Predictions of a model fitted to DFT (not calculations).

With ML-r²SCAN, we obtain for orthorhombic MgZr6Sc2N9 (Pma2, #28) a color coordinate L* of 78.8.